ML-r2SCAN gives amorphous Cu63Si24Ga13 oxide (remark: a learned potential made the glass) a total dielectric constant (electronic + ionic) of 10.
ML-r2SCAN predicts that ErPt2Sn2 intermetallic [P4/nmm] has a plasma energy ħω_p of 4.8 eV.
ML-r2SCAN predicts that LuZn2InI4Cl6 [P-1] has an E_form of -1.4 eV per atom.
ML-r2SCAN+rVV10 with HSE06 band edges predicts that I-4 Ni3P(100) on F-43m GaSb(100) (remark: this method failed a lab check) has a Schottky barrier to the conduction band of 0.6 eV.
ML-r2SCAN gives the Cs–Al antisite pair in cesium aluminum selenide (CsAlSe2) [I-42d] (charge: 0) a formation energy of a close antisite pair of 4.4 eV.
ML-r2SCAN gives Cs2Sc(HPO3)2Cl [P-3m1] (remark: without LO-TO splitting) a highest Γ-point phonon frequency of 2373 1/cm.
ML-r2SCAN+U, with HSE06's ε∞ gives calcium manganese hafnium oxide (CaMn2HfO6) [P1] a static dielectric constant ε0 of 17.
ML-r2SCAN+U predicts that thallium tungsten fluoride (Tl3WF7) [P4/mbm] has an E_form of -2.3 eV per atom.
ML-r2SCAN gives MoB on 4H-SiC(000-1) an interface energy per unit area of 2.4 J m-2.
ML-r2SCAN gives the (131) face of lead iron plutonium oxide (Pb2FePuO8) [Cmmm] (from the bulk band edges) an ionization potential of 6.5 eV.
ML-r2SCAN with HSE06 band edges predicts that a missing Si atom in K2Ni2Si2O7 [P-31m] (at the chemical potential limit most favorable to the defect) (remark: further charges may be stable) has a midgap formation energy of 3.7 eV.
ML-r2SCAN predicts that Sr2Pd2Cd intermetallic [Immm] has a plasma energy ħω_p of 4.5 eV.
an ML model of the study of adsorption in HSE06+D4 (starting from r2SCAN's structures) predicts that the (0001) face of ZrTi2Ni9 intermetallic [R-3m] has a HSE06-D4 Ead of O of -1.0 eV.
ML-r2SCAN gives the (01-11) face of beta2-Na2ThF6 (from the bulk band edges) an ionization potential of 9.5 eV.
ML-r2SCAN gives the (210) face of Zr4NbAu4 intermetallic [I4/m] a vacuum work function of 3.9 eV.
ML-r2SCAN+rVV10 gives amorphous Lu49Zr45Hf6 oxide (remark: a learned potential made the glass) an E of 131 GPa.
ML-r2SCAN+rVV10 predicts that the Td-WTe2–1L-PtSe2 interface has a Wad (unrelaxed) of 0.3 J m-2.
ML-r2SCAN+U gives PbAl2(HPO4)(PO4)(OH)·H2O [P2_1/m] a mh of 3.1 m₀.
ML-HSE06 gives manganese tin sulfide (MnSn2S4) [Imma] a predicted band gap Eg of 0.0 eV.
ML-r2SCAN predicts that the Si(110)/ZrBi interface has an interface energy per unit area of 0.4 J m-2.
ML-r2SCAN+rVV10 gives K3LiCe2BeCd2Te9 [P-1] a conduction-band effective mass of 32 m₀.
ML-r2SCAN predicts that Y4Ni2Ru intermetallic [C2/m] has an E_form of -0.3 eV per atom.
ML-r2SCAN gives Ca3ZrZnSe4N2 [P-421m] a shear modulus G of 29 GPa.
ML-r2SCAN+rVV10 gives the (100) face of Zr3RhZn2 intermetallic [P4/mmm] a vacuum work function of 4.0 eV.